Estimates for ideal, clean interfaces

We ran estimated r2SCAN+rVV10 on Y2Si2O7(110) [C2/m] with an As(0001) [R-3m] overlayer (remark: this method failed a lab check: work of separation) and found that its work of separation is 0.45 J/m².
When Nb3Au(110) [Pm-3n] with a Mn5Ge3(10-10) [P63/mcm] overlayer is calculated with estimated r2SCAN+rVV10, the work of separation is 3.81 J/m².